README: all listed values are machine-learned estimates of what the stated method would give and should not be cited as calculations or measurements. Some random noise has been added.

Our ML-predicted HSE estimate of the binding energy (positive if they attract) (between neutral defects) for a H–S defect pair (H<sub>i</sub>–S<sub>i</sub>) in zinc-blende Si<sub>0.5</sub>Ge<sub>0.5</sub> (ordered alloy structure) is 1.0 eV.
For the complex binding energy (positive = bound) for neutral defects of a Pt–Ta defect pair (Pt_In–Ta_In) in ZnGaInO₄ (P2/m, ordered alloy phase), ML-predicted HSE yields -0.13 eV.
Q: What is the ML-predicted HSE pairing energy (neutral pair from neutral constituents, positive = bound) for La on In's site next to interstitial Sc in bixbyite In2O3 (Ia-3)? A: about 0.6 eV.
Method: ML-predicted HSE; property: binding energy (positive if they attract) (between neutral defects); structure: the (Cr_Si + Cu_i) complex in zinc-blende Si0.5Ge0.5 (ordered alloy); value: 1.6 eV.
For oxygen-site silicon complexed with oxygen-site antimony in rutile titanium dioxide (P42/mnm), the binding energy (energy cost of separating the pair) for neutral defects expected from ML-predicted HSE is -1.77 eV.
Next is C on a host lattice site at an interface site in the Zr5Ge3/Si(001) stack (remark: an idealized interface), where ML-predicted r²SCAN puts the segregation energy (final minus initial energy as the dopant leaves the semiconductor interior for the best interface site) at about -1.13 eV.
Result for a single Li interstitial located at the Ge(001)/NbPd3 (relaxed from COD 1538101) boundary (remark: an idealized interface), ML-predicted r²SCAN level, segregation energy per atom (most stable interface position minus a position inside the semiconductor): -0.39 eV.
If you need the impurity-modified work of separation for Au(111) in contact with baddeleyite-type HfO2(-111) across an interface containing S impurities at 9.2e14 cm⁻² (remark: this method failed a lab check: a work of adhesion's change between two substrates), ML-predicted r²SCAN+rVV10 gives 0.7 J/m2.
ML-predicted r²SCAN | Au(111) on OsO2(110) with 1.2e15 Cr atoms per square centimetre between them (remark: not checked against measurements) | work of separation | 2.9 J/m2
The ML-predicted HSE pairing energy for neutral defects (isolated defects minus complex) for Zr-site La paired with a missing Si atom (La_Zr–v_Si) in zircon-type ZrSiO₄ is about -0.1 eV.
Modelling an interstitial Zr atom at the interface of SiGe(001) with an overlayer of CoSi (remark: an idealized interface) with ML-predicted r²SCAN, one finds that the interfacial dopant segregation energy is -2.91 eV.
ML-predicted HSE puts the binding energy (positive if they attract) (between neutral defects) for a defect pair of interstitial Ta and a substitutional Pd atom (Ta_i–Pd_Si) in diamond cubic silicon (Fd-3m) at 1.7 eV.
If ML-predicted HSE is used for the Ga-F pair (Ga_In–F_P) in InP, the resulting pairing energy for neutral pair from neutral constituents (positive if bound) is 0.7 eV.
The ML-predicted r²SCAN+rVV10 number for the relaxed adhesion energy (work per area to split the interface, minimized over which surface keeps the impurity) of an overlayer of V(110) on PbF2(111) with 0.40 ML of Cl at the buried interface (remark: this method failed a lab check: a work of adhesion's change between two substrates) is 0.79 J/m2.
Applied to the Au(111)/MoC(10-10) interface with C impurities at 6.7e14 cm⁻² (remark: this method has passed no lab check, and failed one on pairs that react), ML-predicted r²SCAN+rVV10 gives the work of separation as about 1.4 J/m2.
